1. C22H18N4O2S2 [P-1]: ML-r2SCAN+rVV10 average electron effective mass 5 m_0